Predictions of a model fitted to DFT (not first-principles results).

We ran ML-HSE on Sn incorporated on the Al sublattice in MgAlF5 in #15 (remark: further charges may be stable) and found that its (-/0) acceptor level below the conduction band is 3.2 eV.
When ZnIr2Se4 in Fd-3m is calculated with ML-r2SCAN+rVV10, the Young's modulus is 121 GPa.
When samarium oxybromide (101) in #140 is calculated with ML-r²SCAN (remark: 4f levels left out), the estimated band gap energy at the crystal face is 4.5 eV.
When YScGe3PIr4 in #194 is calculated with ML-r²SCAN, the reflectance at 450 nm is 44 %.
We ran ML-r2SCAN shifted to the HSE06 gap + spin-orbit coupling on strontium dialuminate in #31 and found that its photovoltaic efficiency limit of a 0.5 μm film from direct optical transitions is 0 %.
When Sr3Ag4Sn7 in #12 is calculated with ML-r²SCAN, the average interband ε₂ between 800 and 2500 nm is 44.
When Nd2Ca2O5 in #55 is calculated with ML-r2SCAN and HSE06, the highest polar LO phonon frequency is 609 1/cm.
We ran ML-r²SCAN on Sr2CoPdC in #123 and found that its imaginary dielectric function ε2 (interband only) at 2 eV is 14.
When Rb2ZnPu3O12 in #166 is calculated with ML-r²SCAN, the hole density-of-states effective mass is 10 m0.
We ran ML-r2SCAN + spin-orbit coupling on Na3YTa2Te8 in #2 and found that its spin-splitting strength α in the conduction band is 0.000 eV Å.
When La3Y3Bi2Te12 in #5 is calculated with ML-r2SCAN+rVV10, the magnetic moment is 0.00 Bohr magnetons per atom.
We ran ML-r²SCAN on Zr2Co6Ga in #225 and found that its Debye temp. is 369 K.